Properties predicted by machine learning for materials that may not exist

ML-r²SCAN+rVV10 run on AlGaN2(110) [wurtzite (10-10)] on top of Na3OCl(100) (remark: this method failed a lab check) finished: work of separation = 1.97 J/m2
ML-r²SCAN+rVV10 run on P-3m1 SrMg2N2(0001) on Fm-3m Na2O(110), fit 2 (remark: this method failed a lab check) finished: work of separation = 0.90 J/m2
ML-r²SCAN+rVV10 run on molybdenum phosphide (10-10) on top of strontium disulfide (001) (remark: this method failed a lab check) finished: work of separation = 1.29 J/m2
ML-r²SCAN+rVV10 run on iron monosilicide (100) on top of boron arsenide (110) (remark: this method failed a lab check) finished: work of separation = 2.19 J/m2